Formula & Space group & Case & Method & Remark & Result \\
\hline
rock salt-structured NaF (001)–Ni (111) interface & - & - & ML-r2SCAN+rVV10 with HSE06 band edges & - & electron barrier 4.02 eV \\
Li$_{2}$Se (110)/HfN (100) junction & - & - & ML-r2SCAN+rVV10 & this method failed a lab check & work of separation 0.89 J/m² \\
Zr5Si3 on H-terminated diamond(111) & - & - & ML-r²SCAN & - & interface energy 0.87 J/m² \\
BaYPt2P2 & P-3m1 & (10-11) surface & ML-r2SCAN+rVV10 & - & work function 3.39 eV \\
V3SeI3Br4 & P21/m & - & ML-r2SCAN+U & - & hole mass 3.6 m_e \\
amorphous Ta68Si26Y6 oxynitride with 6% N & - & - & an ML model of a learned potential & - & density 5.67 g/cm³ \\
UAl$_{3}$B & No. 221 & - & ML-PBEsol & - & phonon-limited resistivity at 300 K 38.0 μΩ cm \\
amorphous Al12Zr6Se82 & - & - & ML-r²SCAN & a learned potential made the glass & static dielectric constant 10.2 \\